Machine-learning estimates, not calculations

Compound & Symmetry & System & Theory & Result \\
\hline
SrTiO3 & I4/mcm & N on interstitial sites [-3], tetragonal & ML-predicted HSE06 & migration barrier 1.63 eV \\
ZnO & - & interstitial Pd carrying total charge +2, wurtzite & surrogate r2SCAN & migration barrier 0.82 eV \\
diamond & - & Co on the C site paired with a C vacancy in charge state -1 & ML-HSE06 & activation energy for migration 7.32 eV \\
TiN & - & La_Ti with a neighbouring V_Ti, rock-salt & ML-predicted r2SCAN & long-range migration barrier 4.41 eV \\
LiTaO3 & R3c & migration of interstitial antimony, rhombohedral, charge +5 & estimated r2SCAN & rate-limiting migration barrier 3.53 eV \\
zinc-blende ZnS & - & +1 state of Nb_Zn + V_Zn complex & ML-r2SCAN & energy barrier for diffusion (excluding formation) 1.69 eV \\
zinc-blende CdTe & - & vacancy-mediated Ca_Cd (V_Cd partner), q = -2 & ML-predicted HSE06 & long-range migration barrier 1.33 eV \\
zinc-blende GaSb & - & vacancy-assisted Ta on Ga sites (with V_Ga), q = +1 & surrogate HSE06 & migration energy 1.85 eV \\
monoclinic HfO2 & - & +2 state of the interstitial Ru atom & surrogate r2SCAN & migration barrier 3.62 eV \\
LaAlO3 & R-3c & Sb in interstitial configuration carrying total charge +1, rhombohedral & ML-predicted r2SCAN & migration barrier 1.09 eV \\
ZnSe & F-43m & interstitially diffusing Mo with charge +4, zinc-blende & estimated r2SCAN & energy barrier for diffusion (excluding formation) 1.48 eV \\
rock-salt TiC & - & Re_C–V_C complex & ML-predicted r2SCAN & rate-limiting migration barrier 4.65 eV \\
CaF2 & Fm-3m & Mo atom at an interstitial site [+1], fluorite-type & surrogate HSE06 & activation energy for migration 1.82 eV \\
Ta & Im-3m & Te_Ta-V_Ta pair, bcc & ML-predicted r2SCAN & diffusion barrier 1.12 eV \\
BN & - & 0 state of Co_int, hexagonal & ML-predicted r2SCAN & migration barrier 0.16 eV \\
Al2O3 & R-3c & Li_Al + V_Al complex, q = -5, corundum & surrogate r2SCAN & migration barrier 2.24 eV \\
garnet Y3Al5O12 & - & +5 state of Sb_int & surrogate r2SCAN & rate-limiting migration barrier 2.09 eV \\
InP & F-43m & Re on interstitial sites in the +1 charge state, zinc-blende & ML-estimated r2SCAN & activation energy for migration 1.02 eV \\
WS2 & P63/mmc & P migration by the interstitial mechanism, bulk 2H, charge -1 & estimated r2SCAN & hopping barrier for long-range diffusion 1 eV \\
HfSiO4 & I41/amd & Mn in interstitial configuration in the 0 charge state, zircon-type & ML-predicted r2SCAN & migration barrier 0.55 eV \\
SnO & P4/nmm & interstitial W diffusion, tetragonal, charge +2 & ML-predicted r2SCAN & migration barrier 1.13 eV \\
hexagonal La2O3 & - & mobile interstitial As with charge +1 & estimated HSE06 & migration enthalpy 0.97 eV \\
In0.5Ga0.5As, with In and Ga in alternate (001) planes (the real alloy is mostly random) & - & Sn in interstitial configuration carrying total charge 0 & ML-predicted r2SCAN & long-range migration barrier 0.55 eV \\
Ga2O3 & - & vacancy-mediated Nb_Ga (V_Ga partner) in charge state -1, β-phase & surrogate r2SCAN & migration energy 2.59 eV \\
GaP & F-43m & N(i), q = 0, zinc-blende & ML-predicted r2SCAN & migration barrier 1.36 eV \\
GaN & P63mc & Lu migration by the vacancy mechanism, wurtzite, on Ga's site, paired with a vacancy of Ga, charge -3 & ML-r2SCAN & migration energy 2.44 eV \\
zinc-blende ZnTe & - & Mo_int with charge 0 & ML-estimated r2SCAN & activation energy for migration 1.03 eV \\
ZrN & - & vacancy-assisted Sn on N sites (with V_N), rock-salt & estimated r2SCAN & migration energy 4.7 eV \\
Si3N4 & P63/m & S_int in the +2 charge state, β-phase & ML-estimated r2SCAN & diffusion barrier 0.68 eV \\
Si & Fd-3m & interstitial N atom with charge 0, diamond-cubic & ML-estimated r2SCAN & migration barrier 1.09 eV \\
Ru & P63/mmc & O hopping via vacancies, hcp, on Ru's site, paired with a vacancy of Ru & ML-estimated r2SCAN & diffusion barrier 1.68 eV \\
Y2O3 & - & -1 state of B interstitial, bixbyite & ML-r2SCAN & migration enthalpy 1.83 eV \\